Machine-learning estimates, not calculations

According to estimated r2SCAN+rVV10, hcp Os(0001) grown on monoclinic PbTi3O7(001) (remark: this method failed a lab check: work of separation) has a work of separation of 1.67 J/m².